Task: estimate the ML-r²SCAN result for an isolated Au solute atom in Rh.
Answer: solution energy E_sol (elemental solute reference) 0.79 eV

Q: What does ML-r²SCAN give for an isolated Mg solute atom in Pt?
A: The solution energy E_sol (elemental solute reference) is -2.61 eV.

Task: estimate the ML-r²SCAN result for an isolated Ru solute atom in Ag.
Answer: solution energy E_sol (elemental solute reference) 2.03 eV

Q: What does ML-r²SCAN give for a dilute Sr solute in Mn [P4132]?
A: The solution energy E_sol (elemental solute reference) is 3.00 eV.

Q: What does ML-r²SCAN give for an isolated Ca solute atom in hexagonal Re [P6_3/mmc, No. 194]?
A: The solution energy E_sol (elemental solute reference) is 3.82 eV.

Q: What does ML-r²SCAN give for a dilute Au solute in Nb [Im-3m]?
A: The solution energy E_sol (elemental solute reference) is -0.66 eV.